Neither calculated nor measured, every value below is a machine-learned model's estimate of what the named method would find. Some random noise has been added.

Q: What is the ML-predicted r2SCAN work of separation after relaxation for Pb(001) on calcium hexaboride-type LaB6(111) with 7.4 atoms of Cl per square nanometre between them (remark: not checked against measurements)? A: 0.21 J/m2.
The ML-predicted r2SCAN+rVV10 number for the relaxed film-substrate work of separation of the W(110)/LaAlO3(10-14) (rhombohedral perovskite structure) boundary decorated with 6.2 atoms/nm² of Cl (remark: this method failed a lab check: a work of adhesion's change between two substrates) is 0.34 J/m2.
With exchange and correlation described by ML-predicted r2SCAN+rVV10, the relaxed adhesion energy (work per area to split the interface, minimized over which surface keeps the impurity) for a layer of Y(0001) on a substrate of HfC(001) (rock salt structure) with Si at a dose of 5.6e14 cm^-2 sandwiched between them (remark: this method has passed no lab check, and failed one on pairs that react) is 2.0 J/m².
Going by ML-predicted r2SCAN, the work of separation for CrB-type VB(111) covered first with a sheet density of 7.6e14 Zr atoms per cm² and then with Au(001) (remark: not checked against measurements) should be 3.2 J/m².
The ML-predicted r2SCAN result for the impurity-modified work of separation of B-ended aluminium diboride-type ZrB2(0001) coated with Na(110), with Al impurities at 1.2e15 cm⁻² at the boundary (remark: not checked against measurements) is 1.2 J/m2.
The ML-predicted r2SCAN functional places the relaxed separation work (lower of the values for leaving the impurity on the film or on the substrate) for Sb(0001) deposited over 0.88 ML of Si on SrF2(111) (fluorite structure) (remark: not checked against measurements) at about 0.3 J/m².
As for the Ag(001)/CuAl2-type Ta2B(101) interface with 4.6 atoms of Ti per square nanometre (remark: this method has passed no lab check, and failed one on pairs that react), the relaxed interfacial work of separation with ML-predicted r2SCAN+rVV10 comes out at 2.67 J/m².
The work of separation after relaxation obtained with ML-predicted r2SCAN+rVV10 for Rh(001) on spinel-type ZnAl2O4(001) with Mn at a coverage of 2/3 ML between them (remark: this method failed a lab check: a work of adhesion's change between two substrates) is about 2.3 J/m².
We report the ML-predicted r2SCAN+rVV10 work of separation for the Cu(111)/MnP-type NiSi(011) boundary decorated with an amount of C equivalent to 0.54 ML (remark: this method has passed no lab check, and failed one on pairs that react) as 2.5 J/m².
Estimated interfacial work of separation (both surfaces relaxed, impurity retained by the one that binds it more strongly) for Au(001) on CrB-type VB(111) with N at 3.8 atoms per nm² between them (remark: this method has passed no lab check, and failed one on pairs that react) (ML-predicted r2SCAN+rVV10): 2.0 J/m².
Note that the ML-predicted r2SCAN relaxed work of separation (cost per unit area of detaching the film, with the impurity on the more favourable face) for Cr(110)/YOF(0001) (rhombohedral oxyfluoride structure) with 3/4 ML of Cl between film and substrate (remark: not checked against measurements) is 0.03 J/m2.
Evaluating the impurity-modified work of separation for the RuAl(110)/ζ-Fe2N-type Mo2C(111) interface with C at a dose of 3.4e14 cm^-2 (remark: this method has passed no lab check, and failed one on pairs that react) with ML-predicted r2SCAN+rVV10 gives about 3.91 J/m².
Applied to Sn(100) on HfSi(210) (FeB structure) with H at a dose of 3.8e14 cm^-2 between them (remark: not checked against measurements), ML-predicted r2SCAN gives the relaxed separation work as 0.87 J/m².
Property: interfacial work of separation; system: Ru(0001) on SrO(001) (rock salt structure) with 10.8 atoms of F per square nanometre where the two meet (remark: this method failed a lab check: a work of adhesion's change between two substrates); ML-predicted r2SCAN+rVV10 value: 1.45 J/m2.
When the Na(110)-on-TaN-ended TaN(0001) (ε-TaN structure) interface carrying Cl at 2.1 atoms per nm² (remark: this method has passed no lab check, and failed one on pairs that react) is treated with ML-predicted r2SCAN+rVV10, the relaxed film-substrate work of separation is 1.8 J/m².
The ML-predicted r2SCAN data give the relaxed adhesion energy (work per area to split the interface, minimized over which surface keeps the impurity) for the Cu(111)/B-ended rhenium diboride-type ReB2(0001) boundary decorated with 9.8 atoms of Cl per square nanometre (remark: not checked against measurements) as 0.5 J/m2.
The predicted relaxed separation energy per unit area for a layer of Ta(110) on a substrate of Ti-ended Ti2AlN(0001) (211 MAX structure) with O at 5.2 atoms per nm² sandwiched between them (remark: this method has passed no lab check, and failed one on pairs that react), using ML-predicted r2SCAN+rVV10, is 4.0 J/m2.
The ML-predicted r2SCAN+rVV10 separation energy per unit area (after relaxation, impurity kept on the side that minimizes the energy) for Sn(100) on V-ended SrVO3(001) (cubic perovskite structure) with C at 2.7 atoms per nm² where the two meet (remark: this method has passed no lab check, and failed one on pairs that react) is 0.8 J/m².
